compound, symmetry, theory, K0 [GPa]
GdNiAl4Ge2, "I4mm, tetragonal", ML-DFT-r2SCAN, 96
HfFe6H2Ir9W, "Cmmm, orthorhombic", ML-DFT-r2SCAN, 262
K8Sb2Te, "Immm, orthorhombic", ML-r2SCAN+rVV10, 14.7
Ta2W2Re, I4/mmm, ML-DFT-r2SCAN, 290
Ca3PbTi4O12, "Pm, monoclinic", ML-DFT-r2SCAN, 165
CaYTh6, "F222, orthorhombic", ML-DFT-r2SCAN, 44.4
CaYPd6, "P-6m2, hexagonal", ML-DFT-r2SCAN, 123
Rb2TiPoSe2, "C2/m, monoclinic", ML-r2SCAN+rVV10, 16.7
Ru10Zn3Sb3, "P-62m, hexagonal", ML-DFT-r2SCAN, 199
CaTe5As4, "R3m, rhombohedral", ML-DFT-r2SCAN, 25.2
BeVTe, "P4/nmm, tetragonal", ML-r2SCAN+rVV10, 43.8
KZn4W18Bi4, P4/mmm, ML-DFT-r2SCAN, 90
Cr2RhGa, "P4/mmm, tetragonal", ML-DFT-r2SCAN, 145
RbClF, "P4/mmm, tetragonal", ML-r2SCAN+rVV10, 26.4
lizardite-1T (Mg3Si2O5(OH)4), -, ML-DFT-r2SCAN, 61
Hf7As2P2, P63/mmc, ML-DFT-PBEsol, 153
Sb8TeS10O, Pmn21, ML-DFT-PBEsol, 24.6
Sr3Mg3Fe4Tc3O15, "Amm2, orthorhombic", ML-r2SCAN+U, 159
Ca2BAlO5, "Ima2, orthorhombic", ML-DFT-r2SCAN, 143
BaY6Ho2Si3O19, "P6_3cm, hexagonal", ML-DFT-r2SCAN, 140
Cs2PtS2, Immm, ML-r2SCAN+rVV10, 38.9
PrFe6Sn6PdAu2, P4/mmm, ML-DFT-r2SCAN, 103
dysprosium trichloride (DyCl3), "P6_3/m, hexagonal", ML-DFT-r2SCAN, 42.7
ScZrNi2Ge2, "R3m, rhombohedral", ML-DFT-r2SCAN, 134
CsAsS3, "P2_1, monoclinic", ML-r2SCAN+rVV10, 14.7
B4As3P, "I-42m, tetragonal", ML-r2SCAN+rVV10, 153
cobalt monoarsenide (CoAs), "P2_1/c, monoclinic", ML-DFT-r2SCAN, 151
VCrBC, "P-1, triclinic", ML-DFT-r2SCAN, 255
Mg2PtSn, "Cmc2_1, orthorhombic", ML-DFT-r2SCAN, 82
SrYZn4, "F-43m, cubic", ML-DFT-r2SCAN, 58
CaCo4B4, "P4_2/n, tetragonal", ML-DFT-r2SCAN, 209
Fr2Ba22Si8O39, "P4/m, tetragonal", ML-DFT-r2SCAN, 73